Estimated by a model fitted to DFT

When FeCo (110) on top of LuMg (100) is calculated with ML-predicted r²SCAN+rVV10, the ideal work of separation is 3.41 J/m^2. When R-3m Cs2O(0001) on F-43m GaN(111)A is calculated with ML-predicted r²SCAN+rVV10, the ideal work of separation is 0.72 J/m^2. We ran ML-predicted r²SCAN+rVV10 on AgScO₂ (0001) on top of t-ZrO₂ (101) and found that its ideal work of separation is 0.95 J/m^2. When TbAs (100) on top of Nb₄N₅ (100) is calculated with ML-predicted r²SCAN+rVV10, the ideal work of separation is 1.6 J/m^2. We ran ML-predicted r²SCAN+rVV10 on Ag (110) on top of MgAg (100) and found that its ideal work of separation is 2.09 J/m^2. When TiSe (101̄0) on top of PtAl (100) is calculated with ML-predicted r²SCAN+rVV10, the ideal work of separation is 1.28 J/m^2. When Co₂MnSi (110) on top of Nb₄AlC₃ (0001) is calculated with ML-predicted r²SCAN+rVV10, the ideal work of separation is 4.54 J/m^2. When GaAs (111)B on top of ZnSe (111)A is calculated with ML-predicted r²SCAN+rVV10, the ideal work of separation is 1.88 J/m^2. When NdPt₂ (100) on top of TiO₂ (112) [I4₁/amd] is calculated with ML-predicted r²SCAN+rVV10 (remark: this method failed a lab check: work of separation), the ideal work of separation is 2.16 J/m^2. When HfSi (110) on top of SrNbO₃ (101) is calculated with ML-predicted r²SCAN+rVV10, the ideal work of separation is 1.88 J/m^2. When Co₂MnSi (110) on top of IrO₂ (100) is calculated with ML-predicted r²SCAN+rVV10, the ideal work of separation is 3.15 J/m^2. When Sn (110) on top of PaIr₃ (100) is calculated with ML-predicted r²SCAN+rVV10, the ideal work of separation is 3.72 J/m^2. We ran ML-predicted r²SCAN+rVV10 on P-6m2 NbN(10-12) on I41/amd ScPO4(110) (remark: this method failed a lab check: work of separation) and found that its ideal work of separation is 1.52 J/m^2. We ran ML-predicted r²SCAN+rVV10 on P63/mmc Tl(10-11) on P63/mmc Nb2GaC(10-10) and found that its ideal work of separation is 1.31 J/m^2. When Pm-3m BaZrO3(100) on P213 FeSi(100) is calculated with ML-predicted r²SCAN+rVV10, the ideal work of separation is 2.51 J/m^2. We ran ML-predicted r²SCAN+rVV10 on BiTi₈O₇ (010) on top of YGe₃ (010) and found that its ideal work of separation is 2.1 J/m^2. We ran ML-predicted r²SCAN+rVV10 on I4/mcm Zr2Ni(101) on P63mc AlN(10-10) (remark: this method failed a lab check: work of separation) and found that its ideal work of separation is 3 J/m^2. We ran ML-predicted r²SCAN+rVV10 on R-3c AlF3(01-12) on Pnma SrSnO3(001) and found that its ideal work of separation is 1.63 J/m^2. When Pm-3m TbMg(110) on I-42d CuGaSe2(110) is calculated with ML-predicted r²SCAN+rVV10 (remark: this method failed a lab check: work of separation), the ideal work of separation is 1.98 J/m^2. We ran ML-predicted r²SCAN+rVV10 on HfB₂ (101̄1) on top of AgInTe₂ (001) (remark: this method failed a lab check: work of separation) and found that its ideal work of separation is 2.09 J/m^2. We ran ML-predicted r²SCAN+rVV10 on PaIr₃ (110) on top of LaYO₃ (100) (remark: this method failed a lab check: work of separation) and found that its ideal work of separation is 2.72 J/m^2. When TiH₂ (101) on top of Hf₂Si (101) is calculated with ML-predicted r²SCAN+rVV10, the ideal work of separation is 2.38 J/m^2. We ran ML-predicted r²SCAN+rVV10 on Cmcm LaRh(010) on I4/mmm Ca4As2O(001) (remark: this method failed a lab check: work of separation) and found that its ideal work of separation is 0.93 J/m^2. When trigonal GeO₂ (101̄0) on top of NiPS₃ (001) is calculated with ML-predicted r²SCAN+rVV10, the ideal work of separation is 0.63 J/m^2. When tetragonal GeO₂ (100) on top of ZnCl₂ (010) is calculated with ML-predicted r²SCAN+rVV10, the ideal work of separation is 0.5 J/m^2. We ran ML-predicted r²SCAN+rVV10 on LaRh₂ (111) on top of RhF₃ (011̄2) (remark: this method failed a lab check: work of separation) and found that its ideal work of separation is 3.29 J/m^2. We ran ML-predicted r²SCAN+rVV10 on NiAl (110) on top of RbTmS₂ (101̄4) (remark: this method failed a lab check: work of separation) and found that its ideal work of separation is 1 J/m^2. We ran ML-predicted r²SCAN+rVV10 on Mo (110) on top of MgTe (101̄0) (remark: this method failed a lab check: work of separation) and found that its ideal work of separation is 1.51 J/m^2. We ran ML-predicted r²SCAN+rVV10 on WB (001) on top of LaZn (111) and found that its ideal work of separation is 2.85 J/m^2. We ran ML-predicted r²SCAN+rVV10 on TiCoSb (110) on top of Sr₃GeO (100) and found that its ideal work of separation is 1.33 J/m^2. When Nb₃Sn (110) on top of RbNdO₂ (101̄4) is calculated with ML-predicted r²SCAN+rVV10 (remark: this method failed a lab check: work of separation), the ideal work of separation is 1.36 J/m^2. When Cu₆Sn₅ (100) on top of Ba₃MgNb₂O₉ (112̄0) is calculated with ML-predicted r²SCAN+rVV10 (remark: this method failed a lab check: work of separation), the ideal work of separation is 0.85 J/m^2.